Rough figures, taken from calculations and perturbed at random

hafnium oxide in Pca21, orthorhombic, Y incorporated on the Hf sublattice neighboring Mg incorporated on the Hf sublattice
functional: approximate DFT-HSE06
E_bind for Fermi level in the middle of the gap (energy cost of separating the pair): -0.43 eV

4H-SiC in P63mc, B on Si's site next to Ga on Si's site
functional: approximate DFT-HSE06
E_bind for B_Si^0 + Ga_Si^0 ⇌ (B_Si-Ga_Si)^0 (energy cost of separating the pair): 0.52 eV